Task: estimate the ML-r2SCAN result for triclinic Na2Ra2UO2S4 (space group No. 2) (T/K = 300).
Answer: thermal-conductivity-weighted median phonon lifetime 5.9 ps

Task: estimate the ML-r2SCAN and r2SCAN+rVV10 result for monoclinic AcSbS3 (space group No. 11).
Answer: electronic zero-frequency reflectivity R(0) 0.235

Q: What does ML-r2SCAN+rVV10 give for rhombohedral Rb6PbBr8 (space group No. 148)?
A: The me* (DOS) is 5.1 m_0.

Task: estimate the ML-r2SCAN result for monoclinic Sr3CaSc3In4AlO16 (space group No. 6).
Answer: net spin moment 0.000 Bohr magnetons per atom

Task: estimate the ML-r2SCAN+U result for rhombohedral TiMo(PO4)3 (space group No. 161).
Answer: speed of longitudinal sound waves 6.50 km s⁻¹

Q: What does ML-r2SCAN give for tetragonal LaAg3Zn (space group No. 107)?
A: The ρ_calc is 8.15 g/cc.

Q: What does ML-r2SCAN give for rhombohedral TiMoC2 (space group No. 166)?
A: The ρ_calc is 6.86 g/cc.

Q: What does ML-r2SCAN give for tetragonal Zr2Ir4ZnGa3 (space group No. 115)?
A: The ε2 at 1.25 eV excluding the intraband (Drude) term is 23.5.